| formula | space group | system | theory | remark | result |
|---|---|---|---|---|---|
| amorphous B0.73In0.2Mg0.07O1.465 | - | - | ML-r2SCAN+rVV10 | a learned potential made the glass | elastic modulus (E) 63 GPa |
| Co0.65Zr0.21B0.14 glass | - | - | ML-r²SCAN | a learned potential made the glass; the modulus is about 15% above a fully relaxed glass's | elastic modulus (E) 144 GPa |
| Mg2Ta3V5Cl2O22 | C2 | - | ML-r2SCAN+rVV10 | - | predicted E_gap 1.69 eV |
| monoclinic CuAl(001)/L-Mg2NF(001) junction | - | - | ML-r2SCAN+rVV10 | this method failed a lab check | work per unit area to separate the interface into two free surfaces 1.46 J/m2 |
| Na5GdW4O16 | I41/a | - | ML-r²SCAN | without LO-TO splitting | top zone-centre optical mode 968 1/cm |
| amorphous SiTaOxNy (Si:Ta = 75:25, O:N = 69:31) | - | - | ML-r²SCAN | a learned potential made the glass | predicted band gap Eg including band-tail states 2.42 eV |
| AlAgSnS3 | P2/m | - | ML-r²SCAN | - | r2SCAN electronic dielectric constant 7.40 |
| a-TiO₂-PbO-Nb₂O₅ (molar ratio 69.7:27.7:2.6) | - | - | ML-r2SCAN+rVV10 | a learned potential made the glass | E_form -2.90 eV/atom |
| cubic Cu3Au(100)/rock-salt CdO(100) | - | - | ML-r2SCAN+rVV10 with HSE06 band edges | this method failed a lab check | electron injection barrier -0.92 eV |
| Al6Ge5 | R-3c | N-on-Ge substitution, growth conditions giving the lowest defect formation energy | ML-r2SCAN with HSE06 band edges | further charges may be stable | formation energy (EF = Eg/2) 3.39 eV |
| MgGa2 contact on Si(110) | - | - | ML-r2SCAN with HSE06 band edges | this method failed a lab check | electron injection barrier 0.61 eV |
| Hf2SnPt3Se4O8 | P2/c | - | ML-r²SCAN | - | effective mass of electrons 0.49 m0 |
| AuSb2 contact on diamond(110) | - | - | ML-r2SCAN with HSE06 band edges | this method failed a lab check | electron injection barrier 4.04 eV |
| Sr2MgAu | Pmc21 | - | ML-r²SCAN | - | predicted E_gap 0.00 eV |
| magnesium scandium sulfide thiospinel | - | P-on-S substitution | ML-HSE | further charges may be stable | (+1/0) thermodynamic transition level above the valence band edge 0.92 eV |
| neodymium niobate (NdNbO4) | P21/c | - | ML-HSE | - | optical permittivity ε_opt 4.53 |
| Ba2PN3 | Cmcm | - | ML-r²SCAN | - | shear modulus 40.0 GPa |
| monolayer PdS2 on NiAl(110) | - | - | ML-r2SCAN+rVV10 with HSE06 band edges | this method failed a lab check | electron injection barrier 0.77 eV |
| Li2TiZrO5 | P4/nmm | (001) slab | ML-r²SCAN | - | ionization potential (IP) 5.63 eV |
| amorphous Ti0.66Hf0.26Al0.08O1.96 | - | - | ML-r2SCAN with HSE06's shift | a learned potential made the glass; this method failed a lab check | predicted Eg (Tauc) 4.12 eV |
| ZrBeP2 | I-42d | - | ML-r2SCAN+rVV10, quasi-harmonic to first order | - | average linear CTE at 300 K (r2SCAN) 4.6 ×10⁻⁶ K⁻¹ |
| LaYAgAu | Amm2 | (001) slab | ML-r²SCAN | - | work function φ 2.84 eV |
| amorphous Ta0.65Sr0.25Hf0.08Si0.02O2.075 | - | - | ML-r2SCAN+rVV10 | a learned potential made the glass | elastic modulus (E) 81 GPa |
| amorphous Ta0.45Zn0.4Nb0.15O1.9 | - | - | ML-r2SCAN+rVV10 | a learned potential made the glass | E_form -2.61 eV/atom |
| Fm-3m SrF2(110) on Fm-3m PoO2(110) | - | - | ML-r2SCAN+rVV10 | this method failed a lab check | work per unit area to separate the interface into two free surfaces 0.84 J/m2 |
| Li2InVO2N2 | Pmn21 | - | ML-HSE | - | heat of formation -1.37 eV/atom |
| CuN4H12I4 | C2/m | - | ML-r2SCAN+rVV10 | - | shear modulus 6.5 GPa |
| Na2PoO3 | C2/m | (101) slab | ML-r²SCAN | - | surface formation energy 0.43 J/m2 |
| Ag2GdRuO6 | Fm-3m | neutral O vacancy, O-rich limit | ML-r²SCAN | - | ΔEf 1.08 eV |
| a-HfO₂-Ta₂O₅ (molar ratio 98:2) | - | - | ML-r²SCAN | a learned potential made the glass | εs 19.4 |
| Y2TiO3(O2)2 | Immm | - | ML-r2SCAN+rVV10 | - | predicted E_gap 1.52 eV |
| Li4BeF6 | P-1 | - | ML-r²SCAN | - | predicted E_gap 7.71 eV |